Surrogate-model predictions

When a nearest-neighbor pair of interstitial chromium and tin in place of one hafnium atom in monoclinic HfO2 is calculated with ML-predicted HSE06 (remark: shallow levels aren't counted), the position of the +2/+1 level above the VBM is 2.8 eV.
When mobile interstitial W in the +3 charge state in 4H-SiC is calculated with ML-estimated r2SCAN, the migration energy is 2.35 eV.